{"compound": "Sr4Ga3P2Au3", "space_group": "Pmmn", "method": "ML-DFT-r2SCAN", "bulk modulus [GPa]": 58}
{"compound": "Fm-3m Pt(111) on Ama2 Sr2GeSe4(100)", "method": "ML-r2SCAN+rVV10", "remark": "this method failed a lab check", "work of separation [J/m²]": 1.30}
{"compound": "amorphous CaO on 4H-SiC", "method": "ML-r2SCAN with hybrid band edges", "remark": "a learned potential made the glass; this method failed a lab check", "electron barrier [eV]": -0.60}
{"compound": "BiGaO3/NaTaO3 on SrTiO3(001)", "method": "an ML model of a dielectric-dependent hybrid + spin-orbit coupling", "remark": "this method failed a lab check", "electron barrier from the first layer into the second [eV]": 0.14}
{"compound": "crystalline Mo3Ti on amorphous Al2O3", "method": "ML-DFT-r2SCAN", "remark": "a learned potential made the glass", "unrelaxed work of separation [J/m²]": 2.72}
{"compound": "monolayer HfS2 on Au(110)", "method": "ML-r2SCAN+rVV10", "unrelaxed work of separation [J/m²]": 0.72}
{"compound": "crystalline NiPt–a-HfO₂ interface", "method": "ML-DFT-r2SCAN", "remark": "a learned potential made the glass", "unrelaxed work of separation [J/m²]": 1.42}
{"compound": "In₂GaSn₃(1 3 1) surface", "space_group": "Cmmm", "method": "ML-DFT-r2SCAN", "adsorption energy of H by r2SCAN [eV]": 0.39}
{"compound": "In₀.₅Al₀.₂₅Ga₀.₂₅As/AlAs₀.₅Sb₀.₅ heterojunction, coherently strained to (001)-oriented GaSb", "method": "ML-HSE06 + spin-orbit coupling", "remark": "this method failed a lab check", "electron barrier from the first layer into the second [eV]": 0.72}
{"compound": "P2₁/c LaVO₄ (001) grown on R3̄c NdAlO₃ (112̄0)", "method": "ML-r2SCAN+rVV10", "remark": "this method failed a lab check", "work of separation [J/m²]": 1.52}
{"compound": "crystalline Ti₃W–a-Al₂O₃ interface, with 7 interfacial O atoms per nm²", "method": "ML-DFT-r2SCAN", "remark": "a learned potential made the glass", "unrelaxed work of separation [J/m²]": 2.27}
{"compound": "HoPdSn", "space_group": "P-62m", "method": "ML-DFT-r2SCAN", "shear modulus [GPa]": 48.8}